Neural-network predictions for known or invented materials (not first-principles results):

We ran ML-r2SCAN+rVV10 on NbSi$_2$(0001) with an Au(111) overlayer (remark: this method failed a lab check) and found that its contact angle is 0 degrees. When Al-terminated Ti$_2$AlN(0001) with a Co(0001) overlayer is calculated with ML-r2SCAN+rVV10 (remark: this method failed a lab check), the contact angle is 58 degrees. When graphite-type C(0001) with a Pb(001) overlayer is calculated with ML-r2SCAN+rVV10 (remark: this method failed a lab check), the contact angle is 104 degrees. We ran ML-r2SCAN+rVV10 on MgAl$_2$O$_4$(001) with a Hf(0001) overlayer (remark: this method failed a lab check) and found that its contact angle is 114 degrees.